Estimated by a model fitted to DFT

## C [Fd-3m], single Sn atom replacing C with substitutional In on the C site as its nearest neighbour
ML-predicted HSE06 results
E_B (neutral): -0.02 eV

## cubic Y2O3 [Ia-3], phosphorus atom occupying an oxygen site beside germanium at an yttrium site
surrogate HSE06 results
remark: shallow levels aren't counted
ε(+4/+2) referenced to the valence band edge: 2.23 eV